{"compound": "Ra2SnS4", "space_group": "Cmmm", "method": "ML-r²SCAN+rVV10", "energy separation ΔE to the next valence band [eV]": 0.151}
{"compound": "K4NaTlCl6", "space_group": "C2/c", "method": "ML-r²SCAN+rVV10", "energy separation ΔE to the next valence band [eV]": 0.481}
{"compound": "Rb2ZnTe2", "space_group": "Ibam", "method": "ML-r²SCAN+rVV10", "energy separation ΔE to the next valence band [eV]": 0.003}
{"compound": "ordered Fr2Zn2SnSe1.5S3.5", "space_group": "I-4", "method": "ML-r²SCAN+rVV10", "energy separation ΔE to the next valence band [eV]": 0.006}
{"compound": "Cl6 Li2 Se1", "space_group": "P-31m", "method": "ML-r²SCAN+rVV10", "energy separation ΔE to the next valence band [eV]": 0.516}
{"compound": "TeO3", "space_group": "P6322", "method": "ML-r²SCAN", "energy separation ΔE to the next valence band [eV]": 0.007}
{"compound": "Br1 H2 Sb1 Sr3", "space_group": "P4/mmm", "method": "ML-r²SCAN+rVV10", "energy separation ΔE to the next valence band [eV]": 0.053}
{"compound": "Cl2 I1 Rh1", "space_group": "C2/m", "method": "ML-r²SCAN+rVV10", "energy separation ΔE to the next valence band [eV]": 0.274}
{"compound": "Cs2 Fr1 Nb1 S4", "space_group": "Cc", "method": "ML-r²SCAN+rVV10", "energy separation ΔE to the next valence band [eV]": 0.002}
{"compound": "F1 I1 O7 Pb2 Se2 Ti1", "space_group": "P21", "method": "ML-r²SCAN", "energy separation ΔE to the next valence band [eV]": 0.015}
{"compound": "Cu2 K1 Nb1 Se4", "space_group": "Ama2", "method": "ML-r²SCAN+rVV10", "energy separation ΔE to the next valence band [eV]": 0.009}
{"compound": "As1 Ge2 Li1 O6", "space_group": "C2/c", "method": "ML-r²SCAN", "energy separation ΔE to the next valence band [eV]": 0.160}
{"compound": "Ag2 B14 H18 I4 P2", "space_group": "P-1", "method": "ML-r²SCAN+rVV10", "energy separation ΔE to the next valence band [eV]": 0.058}
{"compound": "Ag1 Sc1 Sn1 Te3", "space_group": "Cmcm", "method": "ML-r²SCAN+rVV10", "energy separation ΔE to the next valence band [eV]": 0.089}
{"compound": "K2OsCdH6", "space_group": "P-3m1", "method": "ML-r²SCAN", "energy separation ΔE to the next valence band [eV]": 0.001}
{"compound": "Br2 Cd1 H2 Rb2", "space_group": "R3m", "method": "ML-r²SCAN+rVV10", "energy separation ΔE to the next valence band [eV]": 0.078}
{"compound": "O8 Te1 Zr3", "space_group": "P-1", "method": "ML-r²SCAN", "energy separation ΔE to the next valence band [eV]": 0.142}
{"compound": "I1 Ir1 O6 Rb1", "space_group": "P312", "method": "ML-r²SCAN", "energy separation ΔE to the next valence band [eV]": 0.143}
{"compound": "Fe1 La1 Mg1 O4", "space_group": "P21/m", "method": "ML-r²SCAN", "energy separation ΔE to the next valence band [eV]": 0.023}
{"compound": "B3 Ga2 Li2 O9 Rb1", "space_group": "P2/c", "method": "ML-r²SCAN", "energy separation ΔE to the next valence band [eV]": 0.000}
{"compound": "Ag2Mo4O13", "space_group": "P-1", "method": "ML-r²SCAN", "energy separation ΔE to the next valence band [eV]": 0.084}
{"compound": "Se2 Sn1 Te1", "space_group": "P1", "method": "ML-r²SCAN+rVV10", "energy separation ΔE to the next valence band [eV]": 0.583}
{"compound": "KLa3VCu3Ag2S13", "space_group": "P-1", "method": "ML-r²SCAN+rVV10", "energy separation ΔE to the next valence band [eV]": 0.047}
{"compound": "ordered Mg0.5Hg0.5SiP2", "space_group": "I-4", "method": "ML-r²SCAN", "energy separation ΔE to the next valence band [eV]": 0.086}